Surrogate-model predictions

| Crystal | Space group | Case | Method | E_b (positive means attraction) for C_Hf⁻² + Ta_Hf⁺¹ → (C_Hf–Ta_Hf)⁻¹ [eV] |
|---|---|---|---|---|
| o-HfO₂ | Pca2₁, #29 | substitutional Ta impurity at the Hf site adjacent to a substitutional C impurity at the Hf site | surrogate HSE06 | 0.92 |